ML-r²SCAN predicts that Cu3Zr2Sc (P4/mmm) has a transverse contraction ratio of 0.343. ML-r²SCAN predicts that Mo2ScAgO8 (P-3m1) has a transverse contraction ratio of 0.356.